Compound, Space group, Method, Real part of the dielectric function at 633 nm
NiMnMoPt, Pmmm, ML-r²SCAN, 3.8
Al1 Ca1 Cu2 Sc2 Si2, R-3m, ML-r²SCAN, 3.2
Ir1 Sn2 Y1, Cmcm, ML-r²SCAN, 3.9
As4 Ir1 Ni3 Y2, P-4m2, ML-r²SCAN, 0.8
Ag1 Au4 Ba8, Fmm2, ML-r²SCAN, -8.2
Au1 Ba2 Sr2, P4/mmm, ML-r²SCAN, -7.0
Co1 P1 Ru1, P4/nmm, ML-r²SCAN, 7.6
Au12 Mn1 Pd2 Sc11 Ti2, P4mm, ML-r²SCAN, -0.4